# Surrogate-model predictions for known or invented materials

When SrY5Ni2N6 (strontium yttrium nickel nitride) in P4/nmm, #129 is calculated with ML-r2SCAN, the ΔHf is -1.5 eV/atom. When the junction between BiGaO3 and AgNbO3, strained to SrTiO3 (001) is calculated with an ML model of a dielectric-dependent hybrid + SOC (remark: this method failed a lab check), the VBO (BiGaO3 relative to AgNbO3) is 0.0 eV. We ran ML-r²SCAN+rVV10 on the In (101) (I4/mmm)/Si2N2O (110) (Cmc2_1) interface (remark: this method failed a lab check) and found that its work of separation W_sep is 1.2 J/m^2. When Si in dilute solid solution in elemental silver in Fm-3m, #225 is calculated with ML-r2SCAN, the solution energy relative to the elemental solute is 0.9 eV.